- BiAgZrCaCl10 in R-3: ML-HSE06 predicted band gap 3.96 eV